Estimated by a model fitted to DFT

According to estimated HSE06, titanium substituting for indium beside molybdenum substituting for indium in bixbyite In2O3 has a charge-neutral pair binding energy of -0.29 eV.
According to ML-predicted HSE06, a single F atom replacing O and the As_Zn substitutional defect on neighbouring sites in wurtzite ZnO (space group P63mc) has a binding energy (positive if they attract) (As_Zn(+3) + F_O(+1) → As_Zn–F_O(+4)) of -1.65 eV.
According to surrogate HSE06, one N atom in place of a host Ga atom immediately neighbouring Al on the Ga sublattice in wurtzite GaN has a binding energy when E_F lies at the valence band's top of 0.07 eV.
At the ML-predicted HSE06 level, an interstitial Be atom as a nearest neighbour of the Co_i defect in β-Ga2O3 shows a complex binding energy for total charge +3 of -0.64 eV.
At the estimated HSE06 level, Au on C's site next to Sr on C's site in cubic diamond (C) shows a binding energy (positive if they attract) (Au_C(-1) + Sr_C(-2) → Au_C–Sr_C(-3)) of 2.8 eV.
At the estimated HSE06 level, the Cu interstitial next to S on the P sublattice in zinc-blende InP shows a binding energy (positive if they attract) (S_P(+1) + Cu_i(+1) + 2 e⁻ → S_P–Cu_i(0)) of -0.28 eV.
At the estimated HSE06 level, sulfur at an oxygen site paired with an extra, interstitial beryllium atom in α-quartz SiO2 shows a complex binding energy with E_F at the conduction band's bottom of 0.35 eV.
According to ML-HSE06, a nearest-neighbor pair of an oxygen atom at an interstitial site and interstitial fluorine in α-Al2O3 has a charge-conserving binding energy for F_i(+1) + O_i(+1) → F_i–O_i(+2) of 0.41 eV.
According to surrogate HSE06, Si on the C site paired with a Li interstitial in 4H-SiC (space group P63mc) has a binding energy (positive if they attract) (Fermi level at the valence band's top) of 0.07 eV.
According to ML-HSE06, a complex of C on the O site and Ga on the Hf site in zircon-type HfSiO4 has a binding energy (positive if they attract) (C_O(-2) + Ga_Hf(-1) → C_O–Ga_Hf(-3)) of -0.11 eV.
According to surrogate HSE06, one Al atom in place of a host Hf atom adjacent to the V_Hf defect in monoclinic HfO2 (space group P21/c) has a binding energy (Fermi level at the conduction band's bottom) of -0.01 eV.
According to ML-predicted HSE06, Ga substituting for La and Nb substituting for La on neighbouring sites in rhombohedral LaAlO3 has a binding energy of the pair in charge state -3 of 0.27 eV.